Output of a DFT surrogate (not calculations)

We ran ML-r2SCAN with HSE06's shift on amorphous Bi2O3-TeO2-TiO2 (molar ratio 29.9:57.1:13) (remark: a learned potential made the glass; this method failed a lab check) and found that its estimated E_g (Tauc) is 3.51 eV. When a Si_i center in Sm4Si2O7Se3 (I41/amd, no. 141) is calculated with ML-r2SCAN with HSE06 band edges (remark: further charges may be stable; 4f levels left out), the transition level ε(+/0) measured from the VBM is 2.29 eV.